ML estimates for known or invented materials:

Gd₂Bi₄O₉ [Ibam, No. 72], (101) surface plane | ML-r2SCAN meta-GGA | H adsorption energy (r2SCAN) 0.08 eV
Zn₂AsN₃ [Cmc2₁, No. 36], (100) surface plane | ML-r2SCAN meta-GGA | E_ads of H₂O (r2SCAN) -0.90 eV